cubic ZrC (100)/hexagonal BeO (10-10) stack, fit 3
functional: ML-r²SCAN+rVV10
remark: this method failed a lab check
W_sep: 0.78 J/m^2

Fm-3m VN(100) on P-3m1 PdTe2(0001)
functional: ML-r²SCAN+rVV10
remark: this method failed a lab check
W_sep: 0.85 J/m^2

cubic SrTl (111)/hexagonal MoP (10-10) stack
functional: ML-r²SCAN+rVV10
remark: this method failed a lab check
W_sep: 1.88 J/m^2

Im-3m Na(100) on F-43m CdS(100)
functional: ML-r²SCAN+rVV10
remark: this method failed a lab check
W_sep: 1.35 J/m^2

hexagonal Mg (0001)/SnSe (111) (Cmcm) stack
functional: ML-r²SCAN+rVV10
remark: this method failed a lab check
W_sep: 0.76 J/m^2

F-43m CdSe(110) on P21/m ZrSe3(001)
functional: ML-r²SCAN+rVV10
remark: this method failed a lab check
W_sep: 0.22 J/m^2

monoclinic Ga2Se3 (010)/tetragonal HfO2 (001) stack
functional: ML-r²SCAN+rVV10
remark: this method failed a lab check
W_sep: 0.73 J/m^2

Pm-3m LaSn3(100) on Cmc21 MoP2(010)
functional: ML-r²SCAN+rVV10
remark: this method failed a lab check
W_sep: 1.52 J/m^2

C2/m As2Te3(001) on C2/c Nb2O5(001)
functional: ML-r²SCAN+rVV10
remark: this method failed a lab check
W_sep: 0.28 J/m^2

P63/mmc Cd(0001) on Fm-3m SrO(100)
functional: ML-r²SCAN+rVV10
remark: this method failed a lab check
W_sep: 0.62 J/m^2

cubic Ge (111)/orthorhombic Cu3Al (100) stack
functional: ML-r²SCAN+rVV10
remark: this method failed a lab check
W_sep: 2.25 J/m^2

Fm-3m NdTe(100) on F-43m InP(110)
functional: ML-r²SCAN+rVV10
remark: this method failed a lab check
W_sep: 0.97 J/m^2

hexagonal Pm (0001)/cubic SrPd2 (110) stack, fit 3
functional: ML-r²SCAN+rVV10
remark: this method failed a lab check
W_sep: 2.81 J/m^2

cubic Ta (100)/trigonal Mg3Sb2 (10-11) stack
functional: ML-r²SCAN+rVV10
remark: this method failed a lab check
W_sep: 2.00 J/m^2

R-3m KLaO2(10-14) on C2/c Bi2Se3O10(100)
functional: ML-r²SCAN+rVV10
remark: this method failed a lab check
W_sep: 0.78 J/m^2

tetragonal HfSiO4 (100)/tetragonal CuBSe2 (101) stack
functional: ML-r²SCAN+rVV10
remark: this method failed a lab check
W_sep: 0.66 J/m^2

tetragonal Ba4As2O (001)/tetragonal CdZnTe2 (100) [zincblende (110)] stack
functional: ML-r²SCAN+rVV10
remark: this method failed a lab check
W_sep: 0.61 J/m^2

Pnma K2SO4(100) on P21/c MoO2(010), fit 2
functional: ML-r²SCAN+rVV10
remark: this method failed a lab check
W_sep: 0.30 J/m^2

rhombohedral BaSnF6 (01-12)/cubic Ge (110) stack
functional: ML-r²SCAN+rVV10
remark: this method failed a lab check
W_sep: 0.43 J/m^2

rhombohedral SrZrN2 (10-14)/monoclinic InTaO4 (110) stack
functional: ML-r²SCAN+rVV10
remark: this method failed a lab check
W_sep: 1.66 J/m^2

orthorhombic SrZnO2 (001)/cubic AlP (110) stack, fit 3
functional: ML-r²SCAN+rVV10
remark: this method failed a lab check
W_sep: 1.73 J/m^2

hexagonal WC (11-20)/orthorhombic BeO2H2 (001) stack
functional: ML-r²SCAN+rVV10
remark: this method failed a lab check
W_sep: 1.57 J/m^2

rhombohedral GeSb2Te4 (0001)/HfO2 (110) (Pca21) stack, fit 2
functional: ML-r²SCAN+rVV10
remark: this method failed a lab check
W_sep: 0.49 J/m^2

Pm-3m LaPd3(110) on Pm-3m SrHfO3(100)
functional: ML-r²SCAN+rVV10
remark: this method failed a lab check
W_sep: 1.97 J/m^2